These calculated values have been blurred a little, so none is exact

Task: estimate the approximate HSE06 result for substitutional Ta on the Hf site in the first coordination shell of interstitial H in polar orthorhombic HfO2.
Answer: binding energy (positive if they attract) (Fermi level at the host's own trapped hole's level) -0.14 eV